ML estimates for real and hypothetical materials (not first-principles results):

compound	space group	method	ρλ along the worst axis [×10⁻¹⁶ Ω m²]
Sr3Pd3In8	Immm	ML-DFT (r2SCAN)	33.7
triclinic Co₄Ni₇Ir	No. 2	ML-DFT (r2SCAN)	11.6
monoclinic Ta₄V₂Ag₃N₃	No. 15	ML-DFT (r2SCAN)	33.4
rhombohedral Pd₃Tl₂Se₂	No. 166	ML-DFT (r2SCAN)	27.0